Machine-learning estimates, not calculations

Task: estimate the estimated r²SCAN+rVV10 result for tetragonal GeO₂ (100) with a hexagonal Nb₃S₄ (101̄0) overlayer (remark: this method failed a lab check: work of separation).
Answer: work of separation 1.51 J/m^2

Q: What does estimated r²SCAN+rVV10 give for cubic Co₂FeAl (111) with a trigonal Ni₂In₃ (0001) overlayer?
A: The work of separation is 2.94 J/m^2.

Task: estimate the estimated r²SCAN+rVV10 result for TiSi₂ (010) (Cmcm) with a hexagonal Zr (101̄0) overlayer.
Answer: work of separation 4.46 J/m^2

Task: estimate the estimated r²SCAN+rVV10 result for rhombohedral B₆As (011̄2) with a rhombohedral CaSnO₃ (011̄2) overlayer.
Answer: work of separation 3.03 J/m^2

Q: What does estimated r²SCAN+rVV10 give for rhombohedral Pt₃Te₄ (0001) with a cubic SmRh (100) overlayer?
A: The work of separation is 2.13 J/m^2.

Task: estimate the estimated r²SCAN+rVV10 result for tetragonal MgGeAs₂ (110) with a hexagonal MnSb (101̄1) overlayer (remark: this method failed a lab check: work of separation).
Answer: work of separation 1.19 J/m^2

Task: estimate the estimated r²SCAN+rVV10 result for tetragonal Ba₂ZrS₄ (001) with a cubic BeS (100) overlayer.
Answer: work of separation 1.31 J/m^2

Task: estimate the estimated r²SCAN+rVV10 result for hexagonal SrAgP (0001) with a cubic YB₁₂ (111) overlayer (remark: this method failed a lab check: work of separation).
Answer: work of separation 1.32 J/m^2

Q: What does estimated r²SCAN+rVV10 give for hexagonal NbAu₂ (101̄0) with a cubic Co₂MnSi (110) overlayer?
A: The work of separation is 4.03 J/m^2.

Task: estimate the estimated r²SCAN+rVV10 result for cubic RbAu (100) with a hexagonal PtSb (101̄0) overlayer (remark: this method failed a lab check: work of separation).
Answer: work of separation 0.99 J/m^2

Q: What does estimated r²SCAN+rVV10 give for cubic Ag (110) with a rhombohedral PtCoO₂ (0001) overlayer?
A: The work of separation is 3.31 J/m^2.

Q: What does estimated r²SCAN+rVV10 give for cubic ZnSe (110) with a cubic Pb (100) overlayer (remark: this method failed a lab check: work of separation)?
A: The work of separation is 0.38 J/m^2.

Q: What does estimated r²SCAN+rVV10 give for hexagonal Pt₂Si₃ (0001) with an orthorhombic NiGe (101) overlayer?
A: The work of separation is 2.61 J/m^2.

Task: estimate the estimated r²SCAN+rVV10 result for cubic HfMo₂ (111) with a hexagonal Be (0001) overlayer.
Answer: work of separation 4.3 J/m^2

Q: What does estimated r²SCAN+rVV10 give for tetragonal ZnGeP₂ (110) with a hexagonal NiSb (101̄0) overlayer (remark: this method failed a lab check: work of separation)?
A: The work of separation is 1.43 J/m^2.

Q: What does estimated r²SCAN+rVV10 give for Pm-3m NbIr3(110) on Im-3m W(110)?
A: The work of separation is 5.95 J/m^2.

Q: What does estimated r²SCAN+rVV10 give for P-3m1 MgBe2N2(10-11) on I4/mcm TlInTe2(110)?
A: The work of separation is 0.38 J/m^2.

Q: What does estimated r²SCAN+rVV10 give for cubic Dy₂O₃ (110) with an orthorhombic BaAg₂ (112) overlayer (remark: this method failed a lab check: work of separation)?
A: The work of separation is 1.17 J/m^2.

Q: What does estimated r²SCAN+rVV10 give for orthorhombic Co₂Si (100) with a hexagonal Pm (0001) overlayer?
A: The work of separation is 4.14 J/m^2.

Q: What does estimated r²SCAN+rVV10 give for orthorhombic LaScO₃ (100) with an orthorhombic SrNbO₃ (100) overlayer (remark: this method failed a lab check: work of separation)?
A: The work of separation is 2.91 J/m^2.

Q: What does estimated r²SCAN+rVV10 give for cubic Ca₃SnO (100) with a tetragonal SnO₂ (100) overlayer?
A: The work of separation is 1.38 J/m^2.

Q: What does estimated r²SCAN+rVV10 give for tetragonal Ba₂CaWO₆ (110) with an orthorhombic PdSe₂ (001) overlayer?
A: The work of separation is 0.69 J/m^2.

Q: What does estimated r²SCAN+rVV10 give for cubic LuPd (111) with a hexagonal LiPd (0001) overlayer?
A: The work of separation is 3.16 J/m^2.

Task: estimate the estimated r²SCAN+rVV10 result for orthorhombic Sc₂Se₃ (001) with a cubic YPt₂ (110) overlayer (remark: this method failed a lab check: work of separation).
Answer: work of separation 1.32 J/m^2

Q: What does estimated r²SCAN+rVV10 give for Pnnm PtGe2(110) on Pnma Fe3C(110)?
A: The work of separation is 2.76 J/m^2.

Q: What does estimated r²SCAN+rVV10 give for tetragonal K₂MgH₄ (001) with a cubic Co₂FeAl (111) overlayer (remark: this method failed a lab check: work of separation)?
A: The work of separation is 0.55 J/m^2.

Task: estimate the estimated r²SCAN+rVV10 result for a RuAl (110) coating on β-silicon nitride-structured Si₃N₄ (0001) (remark: this method failed its lab check).
Answer: work of separation 2.54 J/m^2

Q: What does estimated r²SCAN+rVV10 give for orthorhombic Rb₂S₃ (110) with a trigonal HfSe₂ (0001) overlayer?
A: The work of separation is 0.28 J/m^2.

Q: What does estimated r²SCAN+rVV10 give for orthorhombic V₂C (110) with a rhombohedral PdCoO₂ (0001) overlayer?
A: The work of separation is 5.73 J/m^2.

Q: What does estimated r²SCAN+rVV10 give for Cmc21 Sr2Nb2O7(010) on Fm-3m LuN(100)?
A: The work of separation is 0.99 J/m^2.

Q: What does estimated r²SCAN+rVV10 give for trigonal Sm₂O₂Se (011̄1) with a hexagonal VB₂ (101̄1) overlayer (remark: this method failed a lab check: work of separation)?
A: The work of separation is 1.2 J/m^2.

Q: What does estimated r²SCAN+rVV10 give for Cmcm ZrSi2(001) on Fm-3m Na2O(110) (remark: this method failed a lab check: work of separation)?
A: The work of separation is 1.32 J/m^2.